Machine-learning estimates, not calculations

crystal  method  remark  work of separation [J m-2]
tetragonal Pt$_3$Ge(112) on a rhombohedral strontium nitride bromide (10$\bar{1}$4) substrate  estimated r2SCAN+rVV10  this method failed a lab check: work of separation  1.4